Take the ML-estimated elastic constant C11 of cubic Ti4BaCu3O12 (Im-3) to be 250 GPa.